Estimated by a model fitted to DFT

Task: estimate the ML-predicted r2SCAN+rVV10 result for a film of PrPt₂ (110) (Fd3̄m) on PrScO₃ (100) (Pnma) (remark: this method failed a lab check: work of separation).
Answer: work of separation W_sep 1.8 J m⁻²

Task: estimate the ML-predicted r2SCAN+rVV10 result for a film of TaN (101̄0) (P6̄2m) on TiB₂ (0001) (P6/mmm).
Answer: work of separation W_sep 6.1 J m⁻²

Task: estimate the ML-predicted r2SCAN+rVV10 result for P6/mmm AlB2(0001) on I41md NbP(101).
Answer: work of separation W_sep 3 J m⁻²

Q: What does ML-predicted r2SCAN+rVV10 give for a film of SrGa₄ (101) (I4/mmm) on Ni₃N (101̄1) (P6₃22)?
A: The work of separation W_sep is 3.9 J m⁻².

Task: estimate the ML-predicted r2SCAN+rVV10 result for Fm-3m Rh(110) on Pnma LaInO3(110) (remark: this method failed a lab check: work of separation).
Answer: work of separation W_sep 1.9 J m⁻²

Task: estimate the ML-predicted r2SCAN+rVV10 result for a film of Pt₃Si (110) (C2/m) on LaRh₂ (111) (Fd3̄m).
Answer: work of separation W_sep 3.5 J m⁻²

Task: estimate the ML-predicted r2SCAN+rVV10 result for CuAu(101) on HfGeO4(112) (scheelite structure) (remark: this method failed a lab check: a work of adhesion's change between two substrates).
Answer: work of separation W_sep 1.2 J m⁻²

Q: What does ML-predicted r2SCAN+rVV10 give for a film of ScSi (010) (Cmcm) on BaCu₂Se₂ (001) (Pnma) (remark: this method failed a lab check: work of separation)?
A: The work of separation W_sep is 2.3 J m⁻².

Task: estimate the ML-predicted r2SCAN+rVV10 result for a film of BiOF (001) (P4/nmm) on InP (100) (F4̄3m).
Answer: work of separation W_sep 0.5 J m⁻²

Q: What does ML-predicted r2SCAN+rVV10 give for a film of MgCN₂ (011̄2) (R3̄m) on LaCuOSe (101) (P4/nmm)?
A: The work of separation W_sep is 0.6 J m⁻².

Task: estimate the ML-predicted r2SCAN+rVV10 result for a film of CaMoO₄ (101) (I4₁/a) on SrWO₄ (101) (I4₁/a).
Answer: work of separation W_sep 1.2 J m⁻²

Q: What does ML-predicted r2SCAN+rVV10 give for P4/nmm CuMnAs(100) on Cmcm Zr3AlN(010)?
A: The work of separation W_sep is 3.2 J m⁻².